BaCu₄S₃(010)/BiOCl(001) stack / ML-r²SCAN+rVV10 (remark: this method failed a lab check) / work of separation per unit area: 0.42 J/m²